ML estimates (not simulated directly)

- a-Ge41Se59: an ML model of a learned potential density 4.4 g/cm³